Estimated by a model fitted to DFT

Calculations on Feᵢ migration in θ-Al₂O₃ (C2/m) (charge state 0) with estimated HSE06 yield a migration barrier of 0.16 eV.
With estimated r2SCAN, we obtain for Ag migration by the interstitial mechanism in HfO2 (Pca21) (polar orthorhombic, charge +2) a migration barrier of 1.69 eV.
Calculations on V(Si)-mediated Hf(Si) diffusion in diamond-cubic Si (Fd3̄m) (charge state -2) with estimated HSE06 yield a migration barrier of 2.29 eV.
Calculations on V(Ge)-mediated Ti(Ge) diffusion in diamond-cubic Ge (Fd3̄m) (charge state -2) with ML-r2SCAN yield a migration barrier of 1.43 eV.
With ML-HSE06, we obtain for S migration by the vacancy mechanism in SiC (F-43m) (3C, on C's site, paired with a vacancy of C, charge +2) a migration barrier of 4.63 eV.
With ML-predicted r2SCAN, we obtain for Iᵢ migration in bixbyite O₃Y₂ (Ia3̄) (charge state +1) a migration barrier of 1.33 eV.
Calculations on Moᵢ migration in fluorite-type CaF₂ (Fm3̄m) (charge state 0) with ML-estimated r2SCAN yield a migration barrier of 1.28 eV.
With estimated HSE06, we obtain for Si migration by the interstitial mechanism in SnO (P4/nmm) (tetragonal, charge -2) a migration barrier of 0.97 eV.
With ML-estimated r2SCAN, we obtain for V(Au)-mediated Li(Au) diffusion in fcc Au (Fm3̄m) a migration barrier of 0.39 eV.